Neural-network predictions for known or invented materials (not calculations).

crystal; space group; functional; result
Sr6Y4S6O27; P1; ML-DFT (r2SCAN); electronic contribution to the dielectric constant 3.0
LaPdSbO6; P-31c; ML-hybrid DFT (HSE06); electronic contribution to the dielectric constant 4.5
O(AsF6)2; P-1; ML-hybrid DFT (HSE06); electronic contribution to the dielectric constant 2.0
Sr2ZnF6; No. 164; ML-r²SCAN0; electronic contribution to the dielectric constant 2.2
HfBeGeO4; P-421m; ML-DFT (r2SCAN); electronic contribution to the dielectric constant 4.8
Cs4Ba3SrTi4Ta4O24; No. 8; ML-DFT (r2SCAN); electronic part of the relative permittivity at the r²SCAN level 4.6
Mg2NbWO6; No. 2; ML-hybrid DFT (HSE06); electronic contribution to the dielectric constant 5.1
Co2MnSe4; Fm-3m; ML-r²SCAN and HSE06; electronic contribution to the dielectric constant 12
Cs2NaMnF6; No. 12; ML-hybrid DFT (HSE06); electronic contribution to the dielectric constant 2.2
FeSnF4; C2/c; ML-r²SCAN+U+rVV10 and HSE06; electronic contribution to the dielectric constant 3.1
Cs3SbSe4; Pnma; ML-DFT (r2SCAN); electronic part of the relative permittivity at the r²SCAN level 4.0
CaMnCrP7O22; No. 9; ML-r²SCAN+U and HSE06; electronic contribution to the dielectric constant 2.8
AgBiS2O8; No. 130; ML-hybrid DFT (HSE06); electronic contribution to the dielectric constant 3.3
Ba4Cu3FeO8; R-3m; ML-HSE06, on the structure from r²SCAN+U; electronic contribution to the dielectric constant 4.3
Pr2MoB2O9; P-1; ML-hybrid DFT (HSE06); electronic contribution to the dielectric constant 3.5
Lu4HfO8; No. 36; ML-DFT (r2SCAN); electronic contribution to the dielectric constant 3.7
KFe2Se3; No. 63; ML-DFT (r2SCAN); electronic part of the relative permittivity at the r²SCAN level 6.9
SiGe3Se6S2; No. 115; ML-r²SCAN and r²SCAN+rVV10; electronic contribution to the dielectric constant 6.3
SnAs2O6; No. 15; ML-DFT (r2SCAN); electronic contribution to the dielectric constant 3.5
CdInAlTe4; I-4; ML-DFT (r2SCAN); electronic contribution to the dielectric constant 7.8
Na3GeTe3; No. 14; ML-r²SCAN and r²SCAN+rVV10; electronic contribution to the dielectric constant 6.0
Sc2Cd8Ge2Te11Se2; No. 25; ML-hybrid DFT (HSE06); electronic contribution to the dielectric constant 8
Cs5Ga3S7; C2/m; ML-DFT (r2SCAN); electronic part of the relative permittivity at the r²SCAN level 3.6
V2Te2O9; No. 43; ML-hybrid DFT (HSE06); electronic contribution to the dielectric constant 4.5